Estimates, from a fitted model

# ML-estimated formation enthalpy [eV/at.]; ML-estimated volume per atom [Å³]; ML-estimated thermal conductivity [W/(m K)]; ML-estimated bulk modulus [gigapascals]
Al3Sn4 -0.02 25 17.6 54
Zr4Pb -0.33 23 11.5 100
MgCoGeAs3 -0.33 18.8 2.77 79
HgN 0.51 18.1 4.97 48
Eu3HI7 -1.6 38 0.73 18
I-43m Sr3Ga4Co4 -0.31 21 3.67 64
Se2O3 -0.78 16.0 2.85 26
C2/c PdSi2 -0.35 15.5 25.5 140
Ti2FeCo -0.39 13.3 30.8 160
Au2Se -0.01 23 2.99 51
Sc5Pb2.4Sn0.6 -0.66 24 1.81 73
Ti0.44Hf0.56H2 -0.48 8.2 20.5 130
Na3LaHg3I12 -0.9 40 0.277 13
Ba2Si5O12 -3.3 14.4 2.26 63
EuCd -0.40 31 20.4 31
Ag2Sb 0.01 20 25.3 73
BPt3 -0.19 13.2 32.4 260
Ti3Sn -0.38 17.9 8.5 110
Cr2In4Ge2Se5 -0.46 24 0.83 41
Ia-3d La3Yb5O12 -3.8 15.0 3.47 140
FeSi3 -0.24 13.1 10.3 150
InCo -0.03 15.6 25.4 120
WIn8 0.06 24 12.3 57
Ag3As (silver arsenide) 0.03 17.7 20.9 90
Cd2Cu -0.01 18.1 110 71
H7C8N13 0.25 10.3 6.7 18
Cs2MoH2O5 -1.8 18.1 1.00 21
LiAgS -0.78 17.5 1.16 54
Ag3GaS3 -0.40 21 0.343 46
Ba5Ti3Sn2O15 -3.1 13.2 3.87 150
Yb2In5Ni3 -0.41 20 23.8 80